# Output of a DFT surrogate for possibly hypothetical materials

HfO2 with a crystalline Ta3NbN4 overlayer; ML-r2SCAN (remark: a learned potential made the glass; this method failed a lab check); EWF 4.62 eV
triclinic Ge16 H12 O1 Se1 Y2 (P-1); ML-r2SCAN+rVV10; mh* 0.65 m0
orthorhombic Li1 P3 Si2 (Cmc2_1); ML-LAK; predicted E_gap 2.00 eV
amorphous Si91Y9 oxynitride with 7% N; ML-r2SCAN+rVV10 (remark: a learned potential made the glass); Young modulus 78 GPa
Ag2F(10-10)/Cu(110) interface, fit 4; ML-r2SCAN+rVV10 (remark: this method failed a lab check); ideal work of separation (W_sep) 2.04 J/m²
orthorhombic Ga1 Mg2 N4 Sb1 (Pmn2_1), lithium at the magnesium position; ML-r2SCAN with HSE06 band edges (remark: further charges may be stable); ε(+1/0) − Ev 0.18 eV
ScTi4N6 (C2/m), (31-1) surface; an ML model of the study of adsorption in HSE06+D4 (starting from r2SCAN's structures); energy of adsorption of CO from the D4-corrected HSE06 hybrid functional -1.09 eV
tetragonal La1 Ni4 Sn6 (I422); ML-r2SCAN; intraband plasma frequency 3.63 eV
rhombohedral Co1 O1 Se1 Sr1 (R3m); ML-r2SCAN; modulus of rigidity (G) 30.0 GPa
amorphous Ta50Nb50; ML-r2SCAN (remark: a learned potential made the glass; the modulus is about 15% above a fully relaxed glass's); Young modulus 113 GPa
ZrO2 with a crystalline MoScC2 overlayer; ML-r2SCAN (remark: a learned potential made the glass); unrelaxed W_sep 2.42 J/m²
triclinic Mn5 Mo1 O12 Ti1 (P-1); ML-r2SCAN+U; mh* 2.69 m0
amorphous Hf69Zr18Al7Nb6 oxide; ML-r2SCAN (remark: a learned potential made the glass); static relative permittivity 19.8
tetragonal Ce2 Cs1 Sb1 Te2(121) slab (P4_2/m); ML-r2SCAN+rVV10; ionization potential (IP) 3.29 eV
rhombohedral Ga1 O6 Rh3 (R-3); ML-r2SCAN; bulk modulus 240 GPa
Nd12Al8O25 (R-3c); ML-r2SCAN (remark: 4f levels left out); predicted E_gap 0.85 eV